The (001) face of tetragonal KNa2NiO2 (space group I4/mmm, no. 139) was studied in ML-DFT (r2SCAN), where its mean in-plane tensile surface stress equals 0.58 N/m.
Within ML-DFT (r2SCAN), the (111) face of cubic scandium monoselenide (ScSe) (space group Fm-3m, no. 225) is found to have a mean in-plane tensile surface stress of 1.14 N/m.